According to ML-r²SCAN with HSE06 band edges, c-BN (110) with a MoNi3 overlayer (remark: this method failed a lab check) has a Schottky barrier height for electrons of 3.0 eV.
At the ML-GW (G0W0 from HSE06) level, monoclinic H3Te2 (C2/m, no. 12) shows a predicted electronic band gap of 1.3 eV.
At the ML-DFT (r2SCAN) level, monoclinic Sn3GeO5 (P21, no. 4) shows a me* of 0.8 m0.
According to ML-r²SCAN+rVV10, orthorhombic Ca3Ga2P4 (Pnnm, no. 58) has an average LTC at 300 K excluding isotope scattering, from r2SCAN Boltzmann transport calculations of 4 W/mK.
At the ML-DFT (r2SCAN) level, orthorhombic ordered Hf0.875Zr0.125O2 (Amm2, no. 38) shows a mean linear CTE at 300 K of 6 ppm/°C.
At the ML-r²SCAN+rVV10 level, Fm-3m Ag(111) on F-43m InSb(111)A (remark: this method failed a lab check) shows a work of separation W_sep of 1.3 J/m^2.
According to ML-DFT (r2SCAN), amorphous Al0.42As0.29Se0.29 (remark: a learned potential made the glass) has a total dielectric constant (electronic + ionic) of 11.
According to an ML model of a dielectric-dependent hybrid + spin-orbit coupling, KNbO3/SrHf0.5Ti0.5O3 on SrTiO3(001) (remark: this method failed a lab check) has a ΔEc (SrHf0.5Ti0.5O3 relative to KNbO3) of 1.7 eV.
According to ML-DFT (r2SCAN), V_N^{0} in tetragonal Sc2NbN3 (I4/mmm, no. 139) (μ_N at the N-rich limit) has a formation energy E_f of 3.2 eV.
At the ML model of the study of adsorption in HSE06 (starting from r²SCAN+rVV10's structures) level, the (101) facet of tetragonal yttrium monosilicide (YSi) (I41/amd, no. 141) shows a ΔE_S* (HSE06) of -3.0 eV.
At the ML-r²SCAN with HSE06 band edges level, N_O in orthorhombic YBiO3 (Pnma, no. 62) (remark: further charges may be stable) shows a (0/−) CTL above the VBM of 1.0 eV.
At the ML-r²SCAN with hybrid band edges level, the amorphous Ga0.6Hf0.4O1.7/4H-SiC heterojunction (remark: a learned potential made the glass; this method failed a lab check) shows a conduction-band offset ΔEc (barrier for electrons) of -0.1 eV.
At the ML-r²SCAN+rVV10 level, tetragonal Rb2BaSnC2O7 (P-4m2, no. 115) shows a predicted electronic band gap of 3.0 eV.
At the ML-DFT (r2SCAN) level, tetragonal TiNiRhGe (I-4m2, no. 119) shows a shear modulus of elasticity of 60 GPa.
According to ML-DFT (r2SCAN), the (021) facet of orthorhombic K2Cu4Fe2S5 (Cmmm, no. 65) has a surface energy of 0.4 J/m^2.
At the ML-DFT (r2SCAN) level, tetragonal ScMg4Pd5 (P4/mmm, no. 123) shows a resistivity ρ at 300 K of 8 uOhm cm.
According to ML-DFT (r2SCAN), amorphous Cu0.68Mo0.32 (remark: a learned potential made the glass; the modulus is about 15% above a fully relaxed glass's) has a Young's modulus of 115 GPa.
According to ML-r²SCAN+rVV10 with HSE06 band edges, a film of Au (111) on SrO (110) has a Schottky barrier height for electrons of 2.5 eV.
According to ML-DFT (r2SCAN), Cu on amorphous ZrO2 (remark: a learned potential made the glass; this method failed a lab check) has an effective metal work function of 4.1 eV.
At the ML-hybrid DFT (HSE06) level, hexagonal La3Sc4Zn12SiAu (P63mc, no. 186) shows a predicted electronic band gap of 0.0 eV.
According to ML-DFT (r2SCAN), the (110) facet of orthorhombic HfTaAs2 (Imm2, no. 44) has a work function Φ of 4.2 eV.
At the ML-r²SCAN, quasi-harmonic to first order level, orthorhombic Y3Mn4Si6Ge (Cmmm, no. 65) shows a r2SCAN-calculated average linear thermal expansivity at T = 300 K of 12 ppm/°C.
At the ML-DFT (r2SCAN) level, a neutral Sc vacancy in Sc2HfN2 (Immm) (Sc-rich) shows a formation energy E_f of 3.4 eV.
According to ML-DFT (r2SCAN), the (001) facet of monoclinic Fe3ZnN (C2/m, no. 12) has a work function Φ of 4.5 eV.